Surrogate-model predictions

According to estimated r2SCAN+rVV10, Pm-3m MgAu (110) on top of Fm-3m ScAs (100) has a work per unit area to separate the interface into two free surfaces of 1.15 J/m2.
At the estimated r2SCAN+rVV10 level, Pm-3m TaIr3 (111) on top of Fm-3m ThO2 (111) (remark: this method failed a lab check: work of separation) shows a work per unit area to separate the interface into two free surfaces of 1.49 J/m2.
According to estimated r2SCAN+rVV10, Cmcm HfGe2 (021) on top of Fm-3m Yb (110) has a work per unit area to separate the interface into two free surfaces of 2.27 J/m2.
At the estimated r2SCAN+rVV10 level, Fm-3m Co2MnGa (100) on top of Fm-3m Na2Se (111) (remark: this method failed a lab check: work of separation) shows a work per unit area to separate the interface into two free surfaces of 0.7 J/m2.
At the estimated r2SCAN+rVV10 level, Fm-3m Co2FeAl (110) on top of F-43m GaAs (110) (remark: this method failed a lab check: work of separation) shows a work per unit area to separate the interface into two free surfaces of 2.2 J/m2.
According to estimated r2SCAN+rVV10, R-3m Ca2AsI (0001) on top of I4/mmm Cs2HgO2 (001) has a work per unit area to separate the interface into two free surfaces of 0.16 J/m2.
At the estimated r2SCAN+rVV10 level, the interface between V (110) and delafossite-structured PtCoO2 (11−20) (remark: this method has passed no lab check, and failed one on pairs that react) shows a reversible work per unit area to separate the interface into two free surfaces of 4.65 J/m2.
At the estimated r2SCAN+rVV10 level, P6/mmm TiB2 (10-12) on top of P4_2/nmc HfO2 (100) (remark: this method failed a lab check: work of separation) shows a work per unit area to separate the interface into two free surfaces of 2.24 J/m2.
According to estimated r2SCAN+rVV10, Pm-3n V3Sb(110) on P21/m Ta2Se3(10-1) has a work per unit area to separate the interface into two free surfaces of 2.73 J/m2.
According to estimated r2SCAN+rVV10, P6_3/mcm Zr5Si3 (10-11) on top of Pm-3m MgAu (111) has a work per unit area to separate the interface into two free surfaces of 2.71 J/m2.
According to estimated r2SCAN+rVV10, Fm-3m InTe (100) on top of Cmc2_1 MoP2 (010) has a work per unit area to separate the interface into two free surfaces of 0.72 J/m2.
At the estimated r2SCAN+rVV10 level, Pm-3m TmMg (100) on top of P6/mmm BaAg5 (11-21) shows a work per unit area to separate the interface into two free surfaces of 2.18 J/m2.
At the estimated r2SCAN+rVV10 level, R-3c AlF3 (11-20) on top of Pnma LaInO3 (100) shows a work per unit area to separate the interface into two free surfaces of 1.43 J/m2.
At the estimated r2SCAN+rVV10 level, C2/c SnNb2O6 (100) on top of Pmc2_1 AlGaN2 (100) [wurtzite (11-20)] shows a work per unit area to separate the interface into two free surfaces of 1.28 J/m2.
According to estimated r2SCAN+rVV10, P63/m Nb3Se4(10-10) on I4/mmm TaNi2(112) has a work per unit area to separate the interface into two free surfaces of 2.12 J/m2.
According to estimated r2SCAN+rVV10, I4_1/amd YSi2 (001) on top of P-3m1 Ta2C (0001) has a work per unit area to separate the interface into two free surfaces of 4.36 J/m2.